Estimates from a network trained on simulations for real and hypothetical materials (not first-principles results):

Compound & Symmetry & Case & Functional & Remark & Result \\
\hline
Ca7Cu8NiO16(101) surface & Fmm2, No. 42 & - & an ML model of the study of adsorption in HSE06 (starting from r2SCAN's structures) & - & HSE06 adsorption energy of F -0.21 eV \\
film of crystalline RhW on a-ZrO2, with 4.5 interfacial O atoms per nm² & - & - & ML-r²SCAN & a learned potential made the glass & work of adhesion Wad for rigid separation 2.97 J m⁻² \\
amorphous In42Sn37W21 oxide & - & - & ML-r²SCAN & a learned potential made the glass & static relative permittivity 15.3 \\
Ca2N/1L-α-In2Se3 (tetrahedral In down) junction & - & - & ML-r2SCAN+rVV10 with HSE06 band edges & this method failed a lab check & n-type Schottky barrier height 0.28 eV \\
TiRh & P4/mmm & Ti and Rh on each other's sites, charge: 0 & ML-r²SCAN & - & total energy change on exchanging the positions of two nearby atoms 1.42 eV \\
InTa(041) surface & Cmmm, No. 65 & - & ML-r²SCAN & - & surface energy γ 1.34 J m⁻² \\
Al0.75Ga0.25As0.8125Sb0.1875–AlP heterointerface on InP(001) & - & - & ML-HSE06 with spin–orbit coupling & this method failed a lab check & band offset VBM(first layer) − VBM(second layer) 0.55 eV \\
OPb & Fm-3m, No. 225 & - & ML-r²SCAN & - & average linear thermal expansivity at room temperature 19.7 10⁻⁶/K \\
film of YB12 on Ge(110) & - & - & ML-r²SCAN & - & specific interfacial energy 1.47 J m⁻² \\
AlMgOP & Pnma, No. 62 & - & ML-r²SCAN & - & electronic contribution to the dielectric constant from r2SCAN 5.28 \\
O2SSc2 & Pca2_1, No. 29 & - & ML-HSE06 & - & estimated electronic band gap 3.38 eV \\
Co2MgSc3 & R-3m, No. 166 & - & ML-r²SCAN & - & estimated electronic band gap 0.00 eV \\
GeSSi & P-1, No. 2 & - & ML-HSE06 & - & estimated electronic band gap 0.90 eV \\
Cu7Si & P-6m2, No. 187 & - & ML-r²SCAN & - & bulk modulus B 165 GPa \\
tetragonal SrWO4(001)/cubic HfN(100) & - & - & ML-r2SCAN+rVV10 & this method failed a lab check & work of separation per unit area 1.65 J m⁻² \\
Co2Ge2Yb(001) surface & I4/mmm, No. 139 & - & ML-r²SCAN & - & surface energy γ 1.35 J m⁻² \\
Al3La2Si & Pmm2, No. 25 & neutral point defect V(Si), at the Si-rich extreme & ML-r²SCAN & - & E_f 2.39 eV \\
Cs2PdBr6 & Fm-3m & (100) surface, from the bulk band edges & ML-r2SCAN+rVV10 & - & E_vac − E_VBM 5.91 eV \\
melt-quenched amorphous Ag31In15Se54 & - & - & ML-r²SCAN & a learned potential made the glass & static relative permittivity 19.3 \\
GaP0.625Sb0.375/Al0.0625Ga0.9375As0.6875P0.125Sb0.1875 on Ge(001) & - & - & ML-HSE06 with spin–orbit coupling & this method failed a lab check & band offset VBM(first layer) − VBM(second layer) 0.07 eV \\
CaHgLa8Te6 & I-42m, No. 121 & - & ML-r2SCAN+rVV10 & - & bulk modulus B 56 GPa \\
BaLa2MoO6 & P2_1, No. 4 & Mo_La + La_Mo antisite pair, charge: 0 & ML-r²SCAN & - & total energy change on exchanging the positions of two nearby atoms 2.52 eV \\
β-(Al0.75Ga0.25)2O3–β-Al0.5In0.25Ga1.25O3 heterointerface on β-Al0.5Ga1.5O3(001) & - & - & an ML model of a dielectric-dependent hybrid with spin–orbit coupling & this method failed a lab check & band offset CBM(second layer) − CBM(first layer) -1.15 eV \\
AuMgGaAl & F-43m & (110) surface & ML-r²SCAN & - & surface energy γ 0.60 J m⁻² \\
In2SSi(110) surface & I-42d, No. 122 & - & ML-r2SCAN+rVV10 & - & E_vac − E_VBM 5.24 eV \\
Ag3Al2Cu6Se9Tl & P-42c, No. 112 & - & ML-r2SCAN+rVV10 & - & bulk modulus B 70 GPa \\
O12Sc4Sn3 & P-1, No. 2 & - & ML-r²SCAN & - & ε∞ 4.31 \\
LaNi2Pd2 & P4/mbm, No. 127 & - & ML-r²SCAN & - & ΔEf -0.40 eV/atom \\
Ca4AlSn3 & I4/mcm & - & ML-r²SCAN & - & bare plasma frequency ωpl 2.00 eV \\
BiCl4Na & C2/c, No. 15 & - & ML-r2SCAN+rVV10 & - & conduction-band effective mass 2.03 m_e \\
In0.25Al0.625Ga0.125As0.25P0.75–In0.0625Al0.625Ga0.3125As heterointerface on In0.5625Al0.4375P(110) & - & - & ML-HSE06 with spin–orbit coupling & this method failed a lab check & band offset VBM(first layer) − VBM(second layer) -0.30 eV \\
BiNS2Sc4 & P2/m, No. 10 & - & ML-r²SCAN & - & ΔEf -1.65 eV/atom \\